Estimated by a model fitted to DFT

Calculations on Pbcn W2C(010) on R-3c RhF3(01-12) with ML-estimated r2SCAN+rVV10 (remark: this method failed a lab check: work of separation) yield a work per unit area to separate the interface into two free surfaces of 3.25 J/m².

With ML-estimated r2SCAN+rVV10, we obtain for Ti (0001) covered by CrB (010) a work per unit area to separate the interface into two free surfaces of 5.66 J/m².

With ML-estimated r2SCAN+rVV10, we obtain for BiCuS$_{2}$ (001) covered by Al (100) (remark: this method failed a lab check: work of separation) a work per unit area to separate the interface into two free surfaces of 1.04 J/m².

With ML-estimated r2SCAN+rVV10, we obtain for Be (0001) covered by LaZn$_{5}$ (11$\bar{2}$1) a work per unit area to separate the interface into two free surfaces of 2.33 J/m².